# Neural-network predictions for possibly hypothetical materials

Li2BeGeTe4 [I-4]; ML-r²SCAN+rVV10; phonon contribution to the Helmholtz free energy (T = 50 K) 35.9 meV per atom
Zr₂Mn₃Si [P6₃/mmc]; ML-DFT-r2SCAN; interband contribution to ε_2 at 0.5 eV 60